ML-r²SCAN+rVV10 predicts that Sb2TeS2 (#12) has a magnetic moment of 0.00 μB/atom. ML-DFT-r2SCAN predicts that Ca2ScPt3Ge4 (P-4m2) has a lowest plasmon of 15 eV.